We used a machine-learned model to estimate what the named method would give for every value below; these are not calculations or measurements. Some random noise has been added.

If you need the neutral-pair binding energy for an interstitial Co atom in the first coordination shell of the Sr-on-Zr substitution in ZrO2, ML-predicted HSE06 gives about 5.1 eV.
For a system consisting of the NiAl(110)/Ta2C(01-12) (anti-CdI2 structure) boundary decorated with Cr at a dose of 5.9e14 cm^-2 (remark: not checked against measurements), the ML-predicted r2SCAN relaxed work of adhesion is 3.3 J/m2.
Using ML-predicted HSE06, we find that the defect binding energy (pair and separate parts all uncharged, positive means bound) for bulk 2H-WS2 containing Ga on the W sublattice and Ca on the W sublattice as nearest neighbours is about 1.13 eV.
This section concerns Ru at an interstitial site at the interface of amorphous Al2Si2O7 on Ge(001) (remark: an idealized interface; a learned potential made the glass), whose interface segregation energy in ML-predicted r2SCAN is -1.3 eV.
Estimated interfacial segregation energy for interstitial Mo located at the Si(111)/AgZn (relaxed from COD 9008800) boundary (remark: an idealized interface) (ML-predicted r2SCAN): about -1.3 eV.
The ML-predicted HSE06 functional places the pair binding energy for a single Ag interstitial and Cd on the Ge sublattice on neighbouring sites in germanium (remark: all defects neutral) at about 1.6 eV.
This section concerns the Y3Ge5/Si(111) interface with one Pt atom in an interstitial position (remark: an idealized interface), whose interface segregation energy in ML-predicted r2SCAN is about -1.3 eV.
The predicted pair stabilization energy (energy saved by combining two neutral defects into a neutral complex) for SiGe (F-43m) containing a single Ni interstitial and the S-on-Ge substitution as nearest neighbours, using ML-predicted HSE06, is 0.8 eV.
With the ML-predicted HSE06 functional, the pair binding strength (energy by which the neutral pair lies below its separate neutral constituents) for substitutional Nb on the Ge site next to a single Zn interstitial in Ge works out to about 1.0 eV.
We consider an interstitial Na atom taken up by an empty In lattice site in zinc-blende InP, for which the ML-predicted HSE06 pair binding strength (energy by which the neutral pair lies below its separate neutral constituents) is 2.6 eV.
Checked the ML-predicted r2SCAN interface segregation energy for interstitial Ni at the buried interface of Ni2In-covered Ge(110) (remark: an idealized interface) and got -1.90 eV.
In the case of W at an interstitial site immediately neighbouring the Te-on-P substitution in zinc-blende GaP, the neutral-pair binding energy (positive when the pair is more stable than its separate neutral parts) from ML-predicted HSE06 is -0.2 eV.
At the ML-predicted HSE06 level, the binding energy (drop in energy from two distant neutral defects to one neutral pair) for zinc-blende BAs containing the Se_As substitutional defect and an extra W atom between lattice sites as nearest neighbours is about 0.3 eV.
Checked the ML-predicted r2SCAN separation energy per unit area (after relaxation, impurity kept on the side that minimizes the energy) for Re(0001) on tugarinovite-type MoO2(-101) with Mn impurities at 8.6e14 cm⁻² trapped beneath the film (remark: not checked against measurements) and got 2.6 J/m2.
The ML-predicted r2SCAN functional places the interfacial segregation energy (energy at the preferred interface site, taking the semiconductor interior as zero) for substitutional In on the Si site located at the Si(110)/Gd3Si5 (AlB2 type with ordered vacancies) boundary (remark: an idealized interface) at -1.4 eV.
Checked the ML-predicted r2SCAN+rVV10 work of adhesion (energy per area to part the interface into relaxed surfaces, leaving the impurity where the energy is lower) for B-ended CuAl2-type Mo2B(001) covered first with Cl at an areal density of 12.3 nm^-2 and then with Cu(111) (remark: this method has passed no lab check, and failed one on pairs that react) and got 1.92 J/m².
Note on Sc(0001)/TiSi-ended Mn5Si3-type Ti5Si3(0001) with S at 10.5 atoms per nm² between film and substrate (remark: this method has passed no lab check, and failed one on pairs that react): work of separation (relaxed, with the impurity staying on whichever surface gives the lower energy) with ML-predicted r2SCAN+rVV10 is about 1.81 J/m2.
Our ML-predicted r2SCAN estimate of the dopant segregation energy for Pt at an interstitial site where TaV2 meets Si(110) (remark: an idealized interface) is -2.1 eV.
